Surrogate-model predictions

Ir(100)/ZrSiSe(001) junction
functional: estimated r2SCAN+rVV10
W_sep: 1.85 J m-2